Calculated results with some random noise added

Formula; Space group; System; Theory; Remark; Result
ZrSiO4; I41/amd; F on O's site; approximate HSE; the host may rearrange around F_O(-1); (+/−) transition level below the conduction band 1.09 eV
zinc-blende GaAs; F-43m; Cu on Ga's site next to Te on As's site; approximate HSE; -; (0/−) acceptor level below the conduction band 1.44 eV
HfZrO4; Pc; La on Hf's site next to Sr on Hf's site, an ordered alloy; approximate HSE; the host may rearrange around La_Hf–Sr_Hf(-1); (0/−) acceptor level below the conduction band 3.8 eV
monoclinic Ga2O3; -; V(O)-Ge(Ga) complex; approximate HSE; at or just beyond a band edge in HSE06; (+/−) transition level below the conduction band 0.34 eV
4H-SiC; -; Mg(Si)-Be(Si) complex; approximate HSE; -; (0/−) acceptor level below the conduction band 2.34 eV
cubic AlAs; -; Si(Al); approximate HSE; at or just beyond a band edge in HSE06; (+/−) transition level below the conduction band -0.2 eV
CaF2; Fm-3m; vacancy of Ca next to interstitial F; approximate HSE; the host may rearrange around v_Ca–F_i(+1); (+/0) donor level below the conduction band 8.4 eV